Learned estimates of DFT results for real and hypothetical materials (not simulated directly):

At the ML-r²SCAN+rVV10 level, LaIn5I8 [I-4] shows a gap slope with pressure of -134 meV/GPa.
At the ML-DFT (r2SCAN) level, YCuSi<sub>2</sub>S<sub>4</sub> [#10] shows a gap slope with pressure of -42 meV/GPa.
According to ML-r²SCAN+U+rVV10, Be<sub>15</sub>Cr<sub>4</sub>Cd<sub>4</sub>O<sub>30</sub> (beryllium chromium cadmium oxide) [#129] has a gap slope with pressure of -3 meV/GPa.
At the ML-DFT (r2SCAN) level, Na<sub>3</sub>Sr<sub>2</sub>BiO<sub>6</sub> (sodium strontium bismuth oxide) [#70] shows a gap slope with pressure of 50 meV/GPa.
According to ML-DFT (r2SCAN), Sr2MgH8 [P-1] has a gap slope with pressure of -7 meV/GPa.
According to ML-r²SCAN+rVV10, Fr<sub>3</sub>RbTe<sub>2</sub> (francium rubidium telluride) [#115] has a gap slope with pressure of 121 meV/GPa.
According to ML-r²SCAN+rVV10, ScSbSe<sub>3</sub> [#11] has a gap slope with pressure of -82 meV/GPa.
According to ML-r²SCAN+rVV10, AlBiP<sub>2</sub>Se<sub>6</sub> [#148] has a gap slope with pressure of -34 meV/GPa.